Machine-learning estimates

We ran ML-r2SCAN on ZrGa2 on GaP(110) and found that its interface energy per unit area is 0.85 J/m2. We ran ML-r2SCAN+rVV10 on SnO monolayer supported on Ta2Se and found that its unrelaxed W_sep is 0.23 J/m2.